# Properties predicted by machine learning for materials that may not exist (not simulated directly)

Q: What does ML-r²SCAN+rVV10 give for Ag2F5Np (Cmcm, orthorhombic)?
A: The electron mass (along c) is 0.63 m_e.

Q: What does ML-DFT (r2SCAN) give for AgCl5Zr (C2/c, monoclinic)?
A: The electron mass (along c) is 1.60 m_e.

Q: What does ML-r²SCAN+rVV10 give for Ag3NbTe2Se2 (Cmm2)?
A: The electron mass (along c) is 1.23 m_e.

Task: estimate the ML-r²SCAN+U result for NpO4U (R-3m, rhombohedral).
Answer: electron mass (along c) 8.2 m_e

Task: estimate the ML-r²SCAN+U result for CuN2O6 (P-1, triclinic).
Answer: electron mass (along c) 10.5 m_e

Q: What does ML-r²SCAN+rVV10 give for Al6Cu3In3Te16W2 (P1, triclinic)?
A: The electron mass (along c) is 0.85 m_e.

Q: What does ML-r²SCAN+U+rVV10 give for KPbVCl6 (Pmn21)?
A: The electron mass (along c) is 9.1 m_e.

Q: What does ML-DFT (r2SCAN) give for CaPtRaSe6Zr (P21, monoclinic)?
A: The electron mass (along c) is 1.02 m_e.